hexagonal Sc₂Al₂CN₃ [P6₃mc, #186]
functional: ML-PBEsol
ρ_calc: 3.7 g/cm³